Estimates, from a fitted model

For each compound: ML-estimated average atomic volume [Å³]; ML-estimated highest optical phonon frequency [cm⁻¹]
BaPrFe2O5 is 13.35, 634
V4Fe0.45Cu8.55Cl2O18 is 12.85, 926
tetragonal PbMgBr$_4$ (I4/mcm, no. 140) is 30.5, 236
hexagonal Ca$_6$FeSb$_2$ (P-62m, no. 189) is 30.0, 213
ordered In$_2$SiTe$_{1.5}$Se$_{3.5}$ is 29.7, 451
CuTa$_2$O$_6$ is 11.36, 901
La0.8Mn0.2Se is 26.8, 202
Ni3H8P4N2O12F4 (P21/c) is 9.90, 2753
CaGa$_{12}$O$_{19}$ is 10.28, 777
KVAs$_2$O$_7$ is 14.18, 997
Sc$_{1.96}$Ir$_{0.04}$O$_3$ is 11.82, 692
H8IrS8 is 15.43, 2092
ordered NaSr$_{0.5}$Ba$_{0.5}$PO$_4$ is 13.31, 1079
Nb$_3$IBr$_6$ is 27.3, 310
SrAs$_2$H$_4$C$_2$S$_2$O$_2$ is 15.66, 2486
Li$_5$CrP$_2$O$_8$F$_2$ is 10.14, 1155
PbTeBr is 32.8, 167
BiRu$_2$ is 17.32, 248
rhombohedral SrPdF$_6$ (R-3m, no. 166) is 12.99, 605
H$_4$C$_6$SeIClO$_2$ is 14.77, 3340
cubic SrOs$_2$ (Fd-3m, no. 227) is 19.12, 240
DyHo is 31.1, 124
SrV$_2$ is 22.7, 277
LiSmV$_4$O$_{12}$ is 13.29, 989
Zn$_8$RhS$_8$ is 19.31, 362
Ba2HfIrO6 (C2/m) is 13.87, 760
RbSiSO$_3$F$_3$ is 15.57, 1104
Cr$_2$Ge$_2$Pb$_2$O$_9$ is 13.09, 864
SrEr$_2$Ti$_3$O$_{10}$ is 11.88, 821
Yb2FeB2Rh5 is 13.81, 465
Pb$_{1.83}$Mn$_{0.3}$Nb$_{1.7}$O$_{6.39}$ is 14.09, 857